Values estimated by a neural network (not first-principles results).

ML-DFT-r2SCAN run on a-Fe₈₁Cr₃B₁₆ (at.%) (remark: a learned potential made the glass) finished: density = 7.4 g/cm³
ML-r2SCAN+rVV10 run on Ti2Se3S (P21), neutral Se vacancy, Se-rich finished: defect formation energy = 1.8 eV